Machine-learning estimates, not calculations

Compound & Functional & Remark & Work of separation [J/m²] \\
\hline
Ti(10-11) on CaHI(001) & surrogate r2SCAN+rVV10 & this method failed a lab check: work of separation & 0.58 \\
WC(10-10) on V₂C(110) & surrogate r2SCAN+rVV10 & - & 5.44 \\
P42/mnm MgF2(100) on P-3m1 Hf2N2S(0001) & surrogate r2SCAN+rVV10 & - & 0.8 \\
Ag(100) on PdAs₂(110) & surrogate r2SCAN+rVV10 & - & 1.59 \\
Ta₃N₅(110) on BiGaO₃(010) & surrogate r2SCAN+rVV10 & - & 0.79 \\
PdCu₃(111) on VRh₃(100) & surrogate r2SCAN+rVV10 & - & 4.17 \\
MoN(11-20) on NbIr(101) & surrogate r2SCAN+rVV10 & - & 4.12 \\
Pt₂Si₃(10-10) on InGaP₂(100) [zincblende (110)] & surrogate r2SCAN+rVV10 & this method failed a lab check: work of separation & 1.37 \\
Pbcn AlTaO4(001) on P-3m1 MgBr2(0001) & surrogate r2SCAN+rVV10 & - & 0.22 \\
I41md NbP(103) on I4/mmm Ca4P2O(001) & surrogate r2SCAN+rVV10 & this method failed a lab check: work of separation & 0.92 \\
Cd(0001) on a rock salt-structured MgO(110) substrate & surrogate r2SCAN+rVV10 & this method failed a lab check: a work of adhesion's change between two substrates & 0.99 \\
YPo(100) on YPt₂(110) & surrogate r2SCAN+rVV10 & - & 2.13 \\